Estimates from a network trained on simulations:

ML-DFT (r2SCAN) run on Y5Si (Cmmm, No. 65) finished: ΔEf = -0.20 eV per atom